# Properties predicted by machine learning for materials that may not exist (not simulated directly)

With ML-r2SCAN+rVV10, we obtain for the Fd-3m PrMg2 (111)/P-3m1 HfTe2 (0001) interface (remark: this method failed a lab check) a work per unit area to separate the interface into two free surfaces of 1.2 J/m^2.